monoclinic YB3O6 (yttrium metaborate) (#14), yttrium-site vacancy (V_Y), in the growth environment that most promotes this defect by ML-r2SCAN with HSE06 band edges (remark: further charges may be stable) => formation energy with Fermi level in mid gap 0.90 eV
rhombohedral TlF3 (thallium trifluoride) (#167), fluorine-site selenium (Se_F), in the growth environment that most promotes this defect by ML-r2SCAN with HSE06 band edges (remark: further charges may be stable) => formation energy with Fermi level in mid gap 1.98 eV